ML estimates for materials that may not exist (not calculations)

We ran ML-r2SCAN+rVV10 on PrMg(100) (Pm-3m)/Pd₂Ge(11-21) (P-62m) and found that its ΔΦ (PrMg relative to Pd₂Ge) is -2.27 eV.

We ran ML-r²SCAN on Ti₃NiZr₂ [P6₃/mmc, No. 194] and found that its saturation magnetic polarisation Js is 0.057 T.

When Ba₄RbSb₃O [I4/mcm, No. 140] is calculated with ML-r2SCAN+rVV10 and r2SCAN, the sum of infrared (IR) band intensities is 2869 km/mol.

When TaAuO₄ [C2/c, No. 15] is calculated with ML-r²SCAN, the stiffness matrix element C12 is 38 GPa.

We ran ML-r²SCAN on Re₂Zn₂Ba₃ [C2/m, No. 12] and found that its Debye temperature θD is 144 K.

When PtAgCa₂O₆ [P2₁/c, No. 14] is calculated with ML-r²SCAN, the universal anisotropic index is 0.69.

We ran ML-r2SCAN+rVV10 on UMg₂RbS₅ [Pm, No. 6] and found that its energy separation to the next valence band of the same spin is 0.244 eV.

When Al₂CO [Pna2₁, No. 33] is calculated with ML-r²SCAN, the average phonon frequency is 482 cm^-1.

We ran ML-r2SCAN+rVV10 on La6As2PSe3 [C2/m] and found that its minimum plasma energy ħω_p is 3.47 eV.

We ran ML-r2SCAN shifted to the HSE06 gap on Pr₃ONSe₂ [C2/m, No. 12] and found that its optical birefringence at 589 nm is 0.082.

When Ga₃Bi₂Gd₃O₁₂ [Ia-3d, No. 230] is calculated with ML-DD-r2SCANH with spin-orbit coupling, the excess of the smallest direct bandgap over the fundamental bandgap at the DD-r2SCANH level is 0.000 eV.

When CuC₆ [Pm-3, No. 200] is calculated with ML-r²SCAN, the stiffness matrix element C44 is 48.4 GPa.

When Nb₈Ta₄Hf₄C₁₃ [R-3m, No. 166] is calculated with ML-PBEsol, the total density of states (TDOS) at EF is 0.265 per eV per atom.

When RhCaAs [I4₁md, No. 109] is calculated with ML-r²SCAN, the solar absorptance αs (opaque) is 45.3 %.

When Bi₂Mg₃ [P-3m1, No. 164] is calculated with ML-r2SCAN+rVV10 shifted to the HSE06 gap, the E_onset (direct absorption, α = 10/μm) is 1.62 eV.

We ran ML-r²SCAN on AlKCs₂H₆ [Fm-3m, No. 225] and found that its predicted minimum direct band gap is 3.41 eV.